Rough figures, taken from calculations and perturbed at random

At the approximate HSE06 level, the 1NN complex of C on the S sublattice with the O-on-S substitution in 2H-WS2 (remark: C_S–O_S(-1) has its parts in two layers) shows a transition level above valence band (-1/-2) of 0.76 eV.